Estimates from a network trained on simulations for known or invented materials (not simulated directly).

Compound; Space group; Theory; Remark; ω_max(Γ) [cm⁻¹]
erbium aluminum carbide (ErAl3C3); P1, No. 1; ML-DFT-r2SCAN; without LO-TO splitting; 847
Zr-Ti-Ni compound ZrTi2Ni2; P4/mbm, No. 127; ML-DFT-r2SCAN; without LO-TO splitting; 280
SrTi2B2O8; R-3m; ML-r2SCAN+rVV10; without LO-TO splitting; 1103
Tc3ScO6; Ia-3; ML-DFT-r2SCAN; without LO-TO splitting; 665